Estimates from a network trained on simulations (not calculations)

* hexagonal CsNb$_3$Sb$_5$ [P6/mmm]: ML-r2SCAN meta-GGA estimated electronic band gap 0.00 eV
* tetragonal RbYZrO$_4$ [P$\bar{4}$2$_1$m]: ML-r2SCAN meta-GGA estimated electronic band gap 4.02 eV
* Hf4TaNb2AuN5 [P3m1, no. 156]: ML-r2SCAN meta-GGA estimated electronic band gap 0.00 eV
* cubic Cs$_4$Ag$_{18}$Se$_{11}$ [Fm$\bar{3}$m]: ML-r²SCAN+rVV10 estimated electronic band gap 0.57 eV
* Rb2SnNi2 [Immm]: ML-r2SCAN meta-GGA estimated electronic band gap 0.00 eV
* WNi6Ir [Fmmm]: ML-r2SCAN meta-GGA estimated electronic band gap 0.00 eV
* trigonal Rb$_2$Zr(AsO$_4$)$_2$ [P$\bar{3}$]: ML-r2SCAN meta-GGA estimated electronic band gap 4.99 eV
* monoclinic Y$_2$Cu$_3$ZnAl$_4$ [C2]: ML-r2SCAN meta-GGA estimated electronic band gap 0.00 eV